# Approximate values from a learned model for possibly hypothetical materials

[ML-r²SCAN] BaSrGeS4 (#19): largest shear d = 6.4 pC/N
[ML-r²SCAN] BaCo2C2 (#139): states at Fermi level = 0.302 per eV per atom
[ML-r²SCAN] Rh9Mo4V (#194): absorption of a small sphere in water (700 to 1350 nm) = 2.43 μm²/μm³
[ML-r²SCAN] ordered Sr0.5Ca0.5O (#63): electron polaron mass = 0.91 m_e